# Predictions of a model fitted to DFT for known or invented materials (not first-principles results)

According to ML-HSE06, hexagonal BaBe2(BO3)F3 in No. 182 has an ε_∞ of 2.36.
According to ML-r²SCAN, tetragonal Ce6TiSi2S14 in No. 113 has an ε_∞ of 7.05.
According to ML-r²SCAN, orthorhombic CuGeBiS in No. 29 has an ε_elec from r2SCAN of 19.4.
According to ML-HSE06, cubic ZrSb12O20 in No. 197 has an ε_∞ of 5.20.